Estimates for ideal, clean interfaces

When the C15 YPt2(100)/orthorhombic CoB(210) interface is calculated with surrogate r2SCAN+rVV10, the ideal work of separation is 3.25 J/m².
We ran surrogate r2SCAN+rVV10 on the hexagonal Sc5Ge3(0001)/orthorhombic Ag2BaSnS4(100) interface (remark: this method failed a lab check: work of separation) and found that its ideal work of separation is 2.24 J/m².
We ran surrogate r2SCAN+rVV10 on the orthorhombic La3TaO7(001)/perovskite GdGaO3(001) interface and found that its ideal work of separation is 1.96 J/m².
When the hexagonal AuSn(10-10)/trigonal La2O2S(0001) interface is calculated with surrogate r2SCAN+rVV10 (remark: this method failed a lab check: work of separation), the ideal work of separation is 0.58 J/m².
We ran surrogate r2SCAN+rVV10 on the hexagonal WN(10-10)/Pu2C3-type Y2C3(100) interface and found that its ideal work of separation is 2.23 J/m².
When the monoclinic TiO(201)/cubic CsCl(110) interface is calculated with surrogate r2SCAN+rVV10 (remark: this method failed a lab check: work of separation), the ideal work of separation is 0.69 J/m².
We ran surrogate r2SCAN+rVV10 on the hexagonal ZrB2(0001)/trigonal BaMg2Sb2(0001) interface (remark: this method failed a lab check: work of separation) and found that its ideal work of separation is 1.94 J/m².
We ran surrogate r2SCAN+rVV10 on the hexagonal Ta4AlC3(0001)/orthorhombic RbO(013) interface (remark: this method failed a lab check: work of separation) and found that its ideal work of separation is 0.32 J/m².
When the cubic Nb3Pt(110)/trigonal Ni2In3(01-11) interface is calculated with surrogate r2SCAN+rVV10, the ideal work of separation is 3.18 J/m².
We ran surrogate r2SCAN+rVV10 on I4/mmm Y2BiO2(101) on P4/mmm NbIr(110) and found that its ideal work of separation is 2.54 J/m².
We ran surrogate r2SCAN+rVV10 on the Heusler Co2MnSn(110)/hexagonal Zr5Al3C(10-11) interface and found that its ideal work of separation is 3.31 J/m².
We ran surrogate r2SCAN+rVV10 on the rhombohedral RbTbS2(10-14)/SnSe(010) [Cmcm] interface and found that its ideal work of separation is 0.53 J/m².
We ran surrogate r2SCAN+rVV10 on R-3m RbLuO2(10-14) on R-3m NaTmS2(0001) and found that its ideal work of separation is 0.78 J/m².
When the cubic TaIr3(100)/C-type Pr2O3(100) interface is calculated with surrogate r2SCAN+rVV10 (remark: this method failed a lab check: work of separation), the ideal work of separation is 2.18 J/m².
We ran surrogate r2SCAN+rVV10 on Im-3m W(110) on P-3m1 Zr5Te6(11-20) and found that its ideal work of separation is 3.03 J/m².
We ran surrogate r2SCAN+rVV10 on the hexagonal Ta2GaC(0001)/trirutile MgSb2O6(101) interface (remark: this method failed a lab check: work of separation) and found that its ideal work of separation is 3.58 J/m².
We ran surrogate r2SCAN+rVV10 on the pyrochlore Bi2Ru2O7(111)/C15 LuIr2(100) interface and found that its ideal work of separation is 3.11 J/m².
When the hexagonal Ti2AlC(0001)/cubic HoTl(111) interface is calculated with surrogate r2SCAN+rVV10, the ideal work of separation is 2.93 J/m².
We ran surrogate r2SCAN+rVV10 on Pm-3n V3Sb(100) on I4/mmm TiGa3(001) and found that its ideal work of separation is 3.18 J/m².
We ran surrogate r2SCAN+rVV10 on the fcc Pt(110)/cubic PtSn2(111) interface and found that its ideal work of separation is 3.3 J/m².
We ran surrogate r2SCAN+rVV10 on P63/mmc AlTi4N3(0001) on P-6m2 TaN(11-20) and found that its ideal work of separation is 4.82 J/m².
We ran surrogate r2SCAN+rVV10 on the tetragonal MgAs4(100)/tetragonal Cu2WS4(001) interface and found that its ideal work of separation is 0.22 J/m².
We ran surrogate r2SCAN+rVV10 on Li(110)/YAlO3(100) (remark: this method failed a lab check: a work of adhesion's change between two substrates) and found that its ideal work of separation is 1.34 J/m².
When P-62m Pt2Ge(10-10) on Ia-3 AgSbF6(100) is calculated with surrogate r2SCAN+rVV10 (remark: this method failed a lab check: work of separation), the ideal work of separation is 0.95 J/m².
We ran surrogate r2SCAN+rVV10 on P63/mmc NbSe2(0001) on Cmce CoGe2(110) and found that its ideal work of separation is 1.29 J/m².
We ran surrogate r2SCAN+rVV10 on the MAX-phase Ti2GaN(0001)/hexagonal AlN(10-10) interface (remark: this method failed a lab check: work of separation) and found that its ideal work of separation is 3.69 J/m².
We ran surrogate r2SCAN+rVV10 on the tetragonal Hf2Si(001)/cubic K2PtCl6(100) interface (remark: this method failed a lab check: work of separation) and found that its ideal work of separation is 2.2 J/m².
We ran surrogate r2SCAN+rVV10 on Pm-3m NbRh3(100) on Fm-3m Pt(111) and found that its ideal work of separation is 5.42 J/m².
We ran surrogate r2SCAN+rVV10 on the tetragonal Sn(100)/rhombohedral Y6WO12(11-20) interface (remark: this method failed a lab check: work of separation) and found that its ideal work of separation is 0.73 J/m².
When the tetragonal TiAl3(101)/1T'-MoTe2(001) interface is calculated with surrogate r2SCAN+rVV10, the ideal work of separation is 1.14 J/m².
When P4/mcc NbTe4(111) on Pm-3m HfIr3(111) is calculated with surrogate r2SCAN+rVV10, the ideal work of separation is 2.51 J/m².
We ran surrogate r2SCAN+rVV10 on P63/mmc WSe2(0001) on I4/mmm SnF4(001) and found that its ideal work of separation is 0.2 J/m².